Estimates for ideal, clean interfaces

formula & method & remark & interfacial work of separation [J/m²] \\
\hline
Mg(0001) on SrO(110) & estimated r2SCAN+rVV10 & this method failed a lab check: a work of adhesion's change between two substrates & 1.34 \\
Pa-3 MgTe2(100) grown on P-3m1 MgI2(0001) & estimated r2SCAN+rVV10 & - & 0.16 \\
I-42d ZnSnSb2(100) grown on Fd-3m Ge(100) & estimated r2SCAN+rVV10 & - & 1.08 \\
P4/nmm BaZrN2(001) grown on Pnma BiCuS2(001) & estimated r2SCAN+rVV10 & - & 0.77 \\
Fm-3m Cs2SnCl6(111) grown on Fm-3m Cs2PbCl6(111) & estimated r2SCAN+rVV10 & - & 0.32 \\
Pnma Sb2S3(101) grown on Immm LiC(101) & estimated r2SCAN+rVV10 & - & 0.37 \\
Fd-3m PrPt2(100) grown on Fd-3m MgIn2S4(100) & estimated r2SCAN+rVV10 & this method failed a lab check: work of separation & 2.62 \\
P4/nmm Bi2OS2(001) grown on I-42m Ag2ZnSnS4(001) & estimated r2SCAN+rVV10 & - & 0.53 \\
Sr(001) on Ta-terminated tungsten carbide-type TaN(10−12) & estimated r2SCAN+rVV10 & this method has passed no lab check, and failed one on pairs that react & 1.7 \\
Pnma GdGaO3(100) grown on Fm-3m K2O(110) & estimated r2SCAN+rVV10 & - & 1.45 \\
I-43d Bi4Ge3O12(100) grown on Fm-3m SrTe(100) & estimated r2SCAN+rVV10 & - & 0.89 \\
Fm-3m Al(100) grown on R-3c InF3(11-20) & estimated r2SCAN+rVV10 & this method failed a lab check: work of separation & 1.54 \\